| formula | space group | system | method | surface energy [J/m²] |
|---|---|---|---|---|
| Ir4Zn5La3Ca2Ba | #166 | (01-18) surface plane | ML-DFT (r2SCAN) | 0.82 |
| InBa3P3 | #62 | (100) surface plane | ML-DFT (r2SCAN) | 0.45 |
| MgW2O5 | Cmcm | (130) surface | ML-DFT (r2SCAN) | 1.12 |
| RhLaSi | #129 | (201) surface plane | ML-r2SCAN+rVV10 | 1.31 |
| AuPd2Ba | #166 | (10-11) surface plane | ML-DFT (r2SCAN) | 0.90 |
| Hf6Ge | P63/m | (11-20) surface | ML-DFT (r2SCAN) | 1.92 |
| TiTaCS2 | Pnma | (112) surface | ML-DFT (r2SCAN) | 0.54 |
| Ni2CuPd | #225 | (331) surface plane | ML-DFT (r2SCAN) | 1.94 |
| Ba2NiAsN | P4/mmm | (112) surface | ML-DFT (r2SCAN) | 0.62 |
| CrSr3Se5 | #193 | (0001) surface plane | ML-DFT (r2SCAN) | 0.57 |
| GaZn3Si5 | #44 | (010) surface plane | ML-DFT (r2SCAN) | 0.85 |
| Y14W7Al5 | #63 | (201) surface plane | ML-DFT (PBEsol) | 1.44 |
| GaMg4Na2F11 | #176 | (11-20) surface plane | ML-DFT (r2SCAN) | 0.56 |
| V6Zn4N12Se | #217 | (100) surface plane | ML-DFT (r2SCAN) | 1.68 |
| cubic rubidium tantalate | - | (100) surface plane | ML-DFT (r2SCAN) | 0.78 |
| Hf2Ir | #123 | (102) surface plane | ML-DFT (r2SCAN) | 1.97 |
| molybdenum trisulfide (MoS3) | #122 | (101) surface plane | ML-DFT (r2SCAN) | 0.16 |
| CuYCaSeS2 | #63 | (001) surface plane | ML-DFT (r2SCAN) | 0.55 |
| DyIn8P2 | C2/m | (120) surface | ML-DFT (r2SCAN) | 0.45 |
| Ca2OSe | #59 | (100) surface plane | ML-DFT (r2SCAN) | 0.60 |
| Al4Zn2Y3 | #12 | (20-1) surface plane | ML-DFT (r2SCAN) | 1.30 |
| HfTh2Ca3P6 | #12 | (001) surface plane | ML-r2SCAN+rVV10 | 1.12 |
| Co5NbTi6Ge5 | #189 | (21-31) surface plane | ML-DFT (r2SCAN) | 2.19 |
| Ca3NiO4 | Imm2 | (010) surface | ML-DFT (r2SCAN) | 0.85 |